Neural-network predictions for known or invented materials.

When CaZr₄C₅ (R3̄m) is calculated with ML-r²SCAN, the G is 127 GPa.